A fitted model's guesses for possibly hypothetical materials (not simulated directly):

ML-r2SCAN+rVV10 predicts that a gallium nitride (11-20) (P63mc)/NaErS2(10-14) (R-3m) junction has a minimum interfacial distance of 2.29 Å.

ML-r2SCAN predicts that CuPd2Ba (space group P4/mmm, No. 123) has an imaginary permittivity ε″ at 633 nm of 14.5.

ML-r2SCAN+rVV10 with HSE06 band edges predicts that the strontium hafnate (001) (Pnma)/Cu2Ge(110) (Pn-3m) heterojunction has a conduction band lineup (SrHfO3 measured from Cu2Ge) of 1.30 eV.

ML-r2SCAN+rVV10 gives TiHf2Te6 (space group C2/m, No. 12) an average sound speed v_avg of 1.79 km s⁻¹.